Surrogate-model predictions

compound; symmetry; system; theory; remark; result
beta-Si3N4; -; As on the Si sublattice as a nearest neighbour of a single Sc atom replacing Si; ML-HSE06; shallow levels aren't counted; ε(+1/0) referenced to the valence band edge 0.11 eV
β-Ga2O3; -; F at a site normally held by O as a nearest neighbour of an interstitial Fe atom; ML-predicted HSE06; shallow levels aren't counted; location of ε(+2/+1) above the valence band edge 3.19 eV
bixbyite Y2O3; -; S_O-Sn_Y pair; ML-HSE06; shallow levels aren't counted; +1/-1 level relative to the VBM 4.02 eV
wurtzite GaN; -; Zr_Ga-F_i pair; ML-estimated HSE06; shallow levels aren't counted; ε(+1/0) referenced to the valence band edge 0.24 eV
rutile GeO2; P42/mnm; Sb_Ge-Y_Ge complex; surrogate HSE06; shallow levels aren't counted; E(+1/0) − E_VBM 0.34 eV
hexagonal BN; -; defect pair of a vanadium interstitial defect and a substitutional Zr impurity at the B site; surrogate HSE06; shallow levels aren't counted; transition level above valence band (+3/+2) 1.41 eV
4H-SiC; -; Se_Si-C_i complex; ML-predicted HSE06; shallow levels aren't counted; transition level above valence band (0/-1) 3.03 eV
wurtzite AlN; -; single B atom replacing Al in the first coordination shell of In on the Al sublattice; ML-predicted HSE06; shallow levels aren't counted; 0/-2 charge-state transition energy above the VBM 5.58 eV
anatase TiO2; -; substitutional indium on the titanium sublattice beside calcium in place of one titanium atom; surrogate HSE06; shallow levels aren't counted; 0/-1 thermodynamic level (from VBM) 0.92 eV
InGaZnO4; P2/m; F_O-W_In complex, an ordered alloy; estimated HSE06; shallow levels aren't counted; +3/+2 level, VBM-referenced 2.33 eV
monoclinic HfO2; -; Re at a site normally held by Hf adjacent to a single O vacancy; ML-HSE06; shallow levels aren't counted; transition level above valence band (+1/0) 3.76 eV
hexagonal La2O3; P-3m1; N at an interstitial site with N occupying one O site as its nearest neighbour; ML-predicted HSE06; shallow levels aren't counted; energy of the +4/+2 transition above the valence band top 1.67 eV